Machine-learning estimates, not calculations

| crystal | symmetry | case | theory | remark | result |
|---|---|---|---|---|---|
| sapphire (Al2O3) | - | extra N atom between lattice sites directly beside Nb at a site normally held by Al | surrogate HSE06 | shallow levels aren't counted | transition level above valence band (-1/-2) 7.62 eV |
| 4H-SiC | - | Ga on the Si sublattice next to As on the C sublattice | ML-estimated HSE06 | - | Fermi-level-dependent binding energy at mid-gap 0.56 eV |
| hafnon, HfSiO4 | - | substitutional La on the Hf site with the Zn_Si substitutional defect as its nearest neighbour | surrogate HSE06 | - | binding energy when E_F lies at the conduction band's bottom -0.7 eV |
| GaN | P63mc | Cr migration by the interstitial mechanism, wurtzite, charge +2 | estimated r2SCAN | - | energy barrier for diffusion (excluding formation) 1.46 eV |
| 2H-AlN | - | Be on Al's site next to interstitial N | ML-HSE06 | - | binding energy evaluated at mid-gap 1.02 eV |
| silicon | - | one Ag atom in place of a host Si atom directly beside an extra Fe atom between lattice sites | estimated HSE06 | - | binding energy of the complex formed via Ag_Si(-1) + Fe_i(0) → Ag_Si–Fe_i(-1) 1.15 eV |
| SiO2 | P3221 | interstitially diffusing P [+5], α-quartz | estimated r2SCAN | - | migration energy 1.78 eV |
| bixbyite In2O3 | - | nearest-neighbour configuration of Hf on the In sublattice and an interstitial Ni atom | surrogate HSE06 | - | binding energy (positive if they attract) (between neutral defects) 0.03 eV |
| c-BN | - | one K atom in an interstitial position paired with Nb occupying one B site at nearest-neighbour distance | ML-predicted HSE06 | shallow levels aren't counted | energy of the +3/+2 transition above the valence band top 2.03 eV |
| hexagonal La2O3 | - | Hf substituting for La next to Na at a La site | surrogate HSE06 | - | pair binding energy (Hf_La(0) + Na_La(-2) → Hf_La–Na_La(-2)) 0.34 eV |
| HfO2 | Pca21 | complex of substitutional Be on the Hf site and Mg occupying one Hf site at nearest-neighbour separation | surrogate HSE06 | - | binding energy (positive if they attract) (Be_Hf(0) + Mg_Hf(-1) → Be_Hf–Mg_Hf(-1)) 1.56 eV |
| wurtzite ZnO | - | complex of N substituting for O and a single O interstitial at nearest-neighbour separation | ML-predicted HSE06 | shallow levels aren't counted | 0/-1 ionization level above the VBM 1.77 eV |